Estimates from a network trained on simulations for materials that may not exist (not calculations).

NiC2NH2Br (P-1) by ML-r²SCAN+rVV10 and r²SCAN -> electron-polaron binding energy E_b 72 meV
AlGaTe2Se (Cc) by ML-r²SCAN+rVV10 and r²SCAN -> electron-polaron binding energy E_b 15 meV
Pb(OH)Cl (lead chloride hydroxide) (C2/m) by ML-DFT-r2SCAN -> electron-polaron binding energy E_b 92 meV
KLaS2 (potassium lanthanum sulfide) (R-3m) by ML-r²SCAN+rVV10 and r²SCAN -> electron-polaron binding energy E_b 86 meV